Estimates, from a fitted model

# ML-estimated formation enthalpy [eV/at.]; ML-estimated elastic modulus [GPa]; ML-estimated highest phonon frequency ω_max [cm^-1]
Sr7Pd3: -0.40, 28, 137
ErNaRb$_{2}$Br$_{6}$: -2.11, 22, 202
B$_{2}$SO$_{6}$: -2.05, 80, 1411
CaH2TeO5 (C2/c): -1.75, 90, 2047
CaI$_{2}$H$_{4}$O$_{2}$: -1.34, 23, 2661
Cs3Sb2I7.67Br1.33: -1.02, 17, 174
CeNaCs$_{5}$Br$_{6}$Cl$_{3}$: -2.21, 19, 213
GaV: -0.30, 200, 269
Ba2CuF14Ge2: -3.09, 57, 715
bromine(V) oxide (Br$_{2}$O$_{5}$): 0.03, 28, 895
LaRb$_{2}$Li$_{2}$BS$_{5}$: -1.54, 37, 826
Mo$_{5}$Sb$_{3}$: -0.07, 190, 280
Y$_{3}$Tb: -0.08, 59, 143
DyCsF$_{4}$: -3.95, 49, 439
CuRb$_{2}$O$_{2}$: -1.23, 40, 611
cubic Co$_{0.97}$Mn$_{0.03}$Cr$_{2}$O$_{4}$ (Fd$\bar{3}$m): -2.13, 200, 690
Bi$_{3}$RbCl$_{4}$O$_{7}$: -0.87, 39, 780
P2S3: -0.25, 27, 557
AuBe$_{2}$KO$_{3}$F$_{2}$: -2.23, 70, 977
Hf$_{0.4}$I$_{0.6}$N$_{0.94}$: -0.72, 49, 1216
Nb$_{3}$S$_{5}$: -1.25, 140, 435
NiCS3: -0.22, 61, 1184
Yb$_{0.6}$Pr$_{0.4}$Al$_{4}$: -0.34, 120, 364
Ga$_{2}$GeO$_{5}$: -2.16, 180, 957